Values estimated by a neural network for real and hypothetical materials (not first-principles results)

Crystal & Space group & Case & Theory & Remark & Result \\
\hline
TiPdPtZn & I-4m2 & - & ML-r²SCAN & - & ω$_p$ 2.2 eV \\
a-Si$_{0.96}$Sr$_{0.04}$O$_x$N$_y$ (N/(N+O) = 0.15) & - & - & ML-r²SCAN & a learned potential made the glass & energy of formation -2.6 eV/atom \\
β-Ga2O3/β-Al0.75In0.5Ga0.75O3 on β-Al0.75In0.25GaO3(010) & - & - & an ML model of a dielectric-dependent hybrid + SOC & this method failed a lab check & valence band offset (β-Ga$_2$O$_3$ relative to β-Al$_{0.75}$In$_{0.5}$Ga$_{0.75}$O$_3$) -0.1 eV \\
Cu$_3$Y$_3$Sb$_4$ & I-43d, cubic & - & ML-r2SCANh & - & ε$_∞$ 21 \\
NbAs$_3$O$_{10}$ & P-4m2, tetragonal & - & ML-r2SCAN+rVV10 & - & average electron effective mass 0.7 mₑ \\
LiNb3O8 & Pa-3 & Li migration by the interstitial mechanism, charge: 1, path: the easiest & ML-r2SCAN on a learned potential's paths & - & activation barrier for hopping 0.6 eV \\
amorphous Al46Mg33Ta21 oxide & - & - & an ML model of a learned potential & - & density 4.5 g/cc \\
Im-3m Na(110) on Cmcm ZrGe2(010) & - & - & ML-r2SCAN+rVV10 & this method failed a lab check & ideal work of separation (W$_{sep}$) 1.5 J/m^2 \\
W$_2$C(010) on AgScSe$_2$(10-12) & - & - & ML-r2SCAN+rVV10 & this method failed a lab check & ideal work of separation (W$_{sep}$) 2.4 J/m^2 \\
Zn0.25Mg0.75S0.4375Te0.5625/Al0.125Ga0.875Sb on GaSb(110) & - & - & ML-HSE06 + SOC & this method failed a lab check & conduction band offset (Al$_{0.125}$Ga$_{0.875}$Sb relative to Zn$_{0.25}$Mg$_{0.75}$S$_{0.4375}$Te$_{0.5625}$) -0.1 eV \\
AgZn$_3$N & Pm-3m, cubic & (310) surface & ML-r²SCAN & - & surface energy γ 1.0 J/m^2 \\
C$_{14}$H$_{12}$Br$_2$O$_2$ & P-1, triclinic & - & ML-r2SCAN+rVV10 & - & average electron effective mass 4 mₑ \\